Machine-learning estimates, not calculations

ML-estimated r2SCAN+rVV10 run on Ag(001) bonded to NiSi2(110) (remark: this method has passed no lab check, and failed one on pairs that react) finished: ideal work of separation = 2.05 J/m^2
ML-estimated r2SCAN+rVV10 run on Fm-3m VN(100) on P63/mmc NiSb(0001) finished: ideal work of separation = 2.31 J/m^2
ML-estimated r2SCAN+rVV10 run on V(110) on top of LaCuOSe(102) (remark: this method failed a lab check: work of separation) finished: ideal work of separation = 2.31 J/m^2
ML-estimated r2SCAN+rVV10 run on MgAu(110) on top of OsP2(010) (remark: this method failed a lab check: work of separation) finished: ideal work of separation = 1.82 J/m^2
ML-estimated r2SCAN+rVV10 run on TbTe(100) on top of VB2(10-12) finished: ideal work of separation = 2.19 J/m^2
ML-estimated r2SCAN+rVV10 run on BaF2(111) on top of ZrMo2O8(20-1) finished: ideal work of separation = 1.07 J/m^2
ML-estimated r2SCAN+rVV10 run on Yb(100) on top of Cu3Al(001) finished: ideal work of separation = 2.38 J/m^2
ML-estimated r2SCAN+rVV10 run on TaIr3(100) on top of Al(111) finished: ideal work of separation = 5.65 J/m^2
ML-estimated r2SCAN+rVV10 run on Tl(0001) bonded to HfC(001) (remark: this method has passed no lab check, and failed one on pairs that react) finished: ideal work of separation = 1.16 J/m^2
ML-estimated r2SCAN+rVV10 run on P-6m2 WC(10-11) on Pm-3m YMg(100) finished: ideal work of separation = 3.73 J/m^2
ML-estimated r2SCAN+rVV10 run on CrSb(10-10) on top of MnAl(001) finished: ideal work of separation = 2.6 J/m^2
ML-estimated r2SCAN+rVV10 run on MnAl(001) on top of Co2MnAl(100) finished: ideal work of separation = 5.44 J/m^2
ML-estimated r2SCAN+rVV10 run on tetragonal YSi2(103) on top of Mo3B2(100) finished: ideal work of separation = 3.62 J/m^2
ML-estimated r2SCAN+rVV10 run on Bi2Ru2O7(110) on top of ZrS(001) finished: ideal work of separation = 2.19 J/m^2
ML-estimated r2SCAN+rVV10 run on Au(111) on top of LaPd3(100) finished: ideal work of separation = 2.67 J/m^2
ML-estimated r2SCAN+rVV10 run on Pnnm Zr2Se(100) on I4/mmm Pt2Si(101) finished: ideal work of separation = 2.22 J/m^2
ML-estimated r2SCAN+rVV10 run on Hf5Si3(10-11) on top of orthorhombic CsPbBr3(010) (remark: this method failed a lab check: work of separation) finished: ideal work of separation = 1.77 J/m^2
ML-estimated r2SCAN+rVV10 run on NiSb(10-11) on top of tetragonal YSi2(001) finished: ideal work of separation = 2.84 J/m^2
ML-estimated r2SCAN+rVV10 run on Nd(0001) on top of CrO2(100) finished: ideal work of separation = 3.67 J/m^2
ML-estimated r2SCAN+rVV10 run on MgAu(110) on top of ScSb(100) finished: ideal work of separation = 1.18 J/m^2
ML-estimated r2SCAN+rVV10 run on V6C5(0001) on top of V2AlC(0001) finished: ideal work of separation = 7.05 J/m^2
ML-estimated r2SCAN+rVV10 run on Ag(001) bonded to AlPO4(10−12) (remark: this method failed a lab check: a work of adhesion's change between two substrates) finished: ideal work of separation = 0.35 J/m^2
ML-estimated r2SCAN+rVV10 run on Fd-3m YNi2(100) on Fm-3m ZrC(100) finished: ideal work of separation = 2.62 J/m^2
ML-estimated r2SCAN+rVV10 run on P63/mmc Os(10-10) on Fm-3m Al(100) finished: ideal work of separation = 4.57 J/m^2
ML-estimated r2SCAN+rVV10 run on ThN(111) on top of InI(001) (remark: this method failed a lab check: work of separation) finished: ideal work of separation = 1.43 J/m^2
ML-estimated r2SCAN+rVV10 run on YB2(11-20) on top of YSi(001) finished: ideal work of separation = 2.18 J/m^2
ML-estimated r2SCAN+rVV10 run on Ta2Se(001) on top of rhombohedral GeTe(11-20) (remark: this method failed a lab check: work of separation) finished: ideal work of separation = 0.42 J/m^2
ML-estimated r2SCAN+rVV10 run on Pm-3n V3Sn(100) on P-62m Pt2Ge(10-10) finished: ideal work of separation = 4.08 J/m^2
ML-estimated r2SCAN+rVV10 run on SrIn2O4(001) on top of RbCl(100) finished: ideal work of separation = 0.6 J/m^2
ML-estimated r2SCAN+rVV10 run on PdHg(110) on top of NdGa2(10-12) finished: ideal work of separation = 2.15 J/m^2
ML-estimated r2SCAN+rVV10 run on TiRe(110) on top of SnS(100) (remark: this method failed a lab check: work of separation) finished: ideal work of separation = 2.87 J/m^2
ML-estimated r2SCAN+rVV10 run on MgB2(10-10) on top of hexagonal GaN(10-10) (remark: this method failed a lab check: work of separation) finished: ideal work of separation = 3.22 J/m^2